{"formula": "Bi5Ge2Se2", "sg": "Cmce", "case": "migration of the bismuth vacancy, path: the easiest", "xc": "ML-r²SCAN on a learned potential's paths", "migration barrier [eV]": 0.56}
{"formula": "scandium vanadate", "sg": "I41/amd", "case": "cobalt replacing oxygen (Co_O)", "xc": "ML-r²SCAN with HSE06 band edges", "remark": "further charges may be stable", "transition level above valence band (+1/0) [eV]": 3.14}
{"formula": "Ca2IrSe", "sg": "R-3m", "xc": "ML-r2SCAN", "formation energy [eV/atom]": -1.14}
{"formula": "Sn4PtTe2S", "sg": "P2/m", "xc": "ML-r²SCAN+rVV10", "plasma frequency [eV]": 3.95}
{"formula": "Co5Ru", "sg": "Amm2", "case": "Ru and Co on each other's sites, charge: 0", "xc": "ML-r2SCAN", "energy to exchange two nearby atoms [eV]": -0.20}
{"formula": "TlY2InS4", "sg": "P-6m2", "xc": "ML-r²SCAN+rVV10", "hole mass [m_e]": 0.55}
{"formula": "hexagonal BN(0001)/LuNbO4(010) junction", "xc": "ML-r²SCAN+rVV10", "remark": "this method failed a lab check", "work of separation [J/m²]": 0.36}
{"formula": "CsBa7As2SbCa3", "sg": "P1", "xc": "ML-r²SCAN+rVV10", "bulk modulus [GPa]": 13.9}